Estimated by a model fitted to DFT

When RuAl(110) on a K-terminated KMgF<sub>3</sub>(001) substrate is calculated with surrogate r2SCAN+rVV10 (remark: this method failed a lab check: a work of adhesion's change between two substrates), the work of separation is 0.25 J/m².

When a film of RbNdSe<sub>2</sub>(10-14) [R-3m] on GeS(100) [Pnma] is calculated with surrogate r2SCAN+rVV10, the work of separation is 0.43 J/m².

We ran surrogate r2SCAN+rVV10 on a film of V<sub>2</sub>AlC(0001) [P6<sub>3</sub>/mmc] on Co<sub>2</sub>AlSi<sub>2</sub>(0001) [P-3m1] and found that its work of separation is 4.51 J/m².

When a film of FeNi(100) [P4/mmm] on Pt<sub>2</sub>Si(100) [I4/mmm] is calculated with surrogate r2SCAN+rVV10, the work of separation is 3.49 J/m².

When a film of Hf(0001) [P6<sub>3</sub>/mmc] on BP(111)B [F-43m] is calculated with surrogate r2SCAN+rVV10 (remark: this method failed a lab check: work of separation), the work of separation is 3.91 J/m².

When a film of Tc(10-11) [P6<sub>3</sub>/mmc] on BaS<sub>3</sub>(101) [P-42<sub>1</sub>m] is calculated with surrogate r2SCAN+rVV10 (remark: this method failed a lab check: work of separation), the work of separation is 3.17 J/m².

We ran surrogate r2SCAN+rVV10 on a film of GaN(110) [F-43m] on Ag<sub>2</sub>SiS<sub>3</sub>(001) [P2<sub>1</sub>/c] and found that its work of separation is 0.67 J/m².

When a film of TiGe<sub>2</sub>(010) [Fddd] on NiSi<sub>2</sub>(111) [Fm-3m] is calculated with surrogate r2SCAN+rVV10, the work of separation is 1.76 J/m².

When a film of Fe<sub>3</sub>C(010) [Pnma] on PtCoO<sub>2</sub>(0001) [R-3m] is calculated with surrogate r2SCAN+rVV10, the work of separation is 6.18 J/m².

When a film of LaScO<sub>3</sub>(001) [Pnma] on Pb<sub>2</sub>ZrTiO<sub>6</sub>(100) [I4mm] [perovskite (110)] is calculated with surrogate r2SCAN+rVV10, the work of separation is 3.11 J/m².

We ran surrogate r2SCAN+rVV10 on Zr(0001) on a ZnAl<sub>2</sub>O<sub>4</sub>(001) substrate (remark: this method failed a lab check: a work of adhesion's change between two substrates) and found that its work of separation is 2.02 J/m².

We ran surrogate r2SCAN+rVV10 on Pnnm NiSb2(101) on P-3m1 TiSe2(0001) and found that its work of separation is 0.43 J/m².

We ran surrogate r2SCAN+rVV10 on Fm-3m K2S(111) on R-3m NiCl2(0001) and found that its work of separation is 0.23 J/m².

When Re(0001) on a ZrSi(210) substrate is calculated with surrogate r2SCAN+rVV10 (remark: this method has passed no lab check, and failed one on pairs that react), the work of separation is 3.63 J/m².

When Os(0001) on an Al-terminated V<sub>2</sub>AlC(0001) substrate is calculated with surrogate r2SCAN+rVV10 (remark: this method has passed no lab check, and failed one on pairs that react), the work of separation is 4.65 J/m².

We ran surrogate r2SCAN+rVV10 on a film of Cs<sub>2</sub>TeBr<sub>6</sub>(100) [Fm-3m] on GaN(11-20) [P6<sub>3</sub>mc] and found that its work of separation is 0.28 J/m².

When a film of Pd<sub>3</sub>Sn(100) [Pm-3m] on ScNiSb(100) [F-43m] is calculated with surrogate r2SCAN+rVV10 (remark: this method failed a lab check: work of separation), the work of separation is 3.25 J/m².

We ran surrogate r2SCAN+rVV10 on a film of AgCuS(010) [Cmcm] on BaWO<sub>4</sub>(001) [I4<sub>1</sub>/a] and found that its work of separation is 0.42 J/m².

We ran surrogate r2SCAN+rVV10 on P63mc PbI2(0001) on F-43m BeTe(110) and found that its work of separation is 0.15 J/m².

When a film of HfO<sub>2</sub>(001) [P4<sub>2</sub>/nmc] on CdSe(110) [F-43m] is calculated with surrogate r2SCAN+rVV10, the work of separation is 0.56 J/m².

When a film of YCu<sub>5</sub>(10-10) [P6/mmm] on Mo(100) [Im-3m] is calculated with surrogate r2SCAN+rVV10, the work of separation is 3.86 J/m².

We ran surrogate r2SCAN+rVV10 on I-4 ZnIn2Se4(100) on P4mm BaTiO3(110) and found that its work of separation is 0.28 J/m².

We ran surrogate r2SCAN+rVV10 on Pmmn Cu3Ge(001) on R-3m TlBiS2(0001) (remark: this method failed a lab check: work of separation) and found that its work of separation is 0.56 J/m².

When a film of NiGe(011) [Pnma] on TiO(201) [C2/m] is calculated with surrogate r2SCAN+rVV10, the work of separation is 2.53 J/m².